# Neural-network predictions for materials that may not exist (not calculations)

[ML-DD-r2SCANH with spin-orbit coupling] CdHgO₆Ti₂ (#148): offset of the lowest direct gap above the band gap computed with DD-r²SCANH = 0.192 eV
[ML-DD-r2SCANH] B₆Ni₄O₁₂Se (#161): offset of the lowest direct gap above the band gap computed with DD-r²SCANH = 0.023 eV